Surrogate-model predictions

Cu(111) on top of PtGe(011) / estimated r²SCAN+rVV10 / interface separation energy: 2.37 J/m^2